HAsO₃ (P1, triclinic) was studied in ML-hybrid DFT (HSE06), where its estimated band gap equals 4.91 eV.
Ga₂Cr₁₁V₃Se₂₂ (C2/m, monoclinic) was studied in ML-hybrid DFT (HSE06), where its estimated band gap equals 0.29 eV.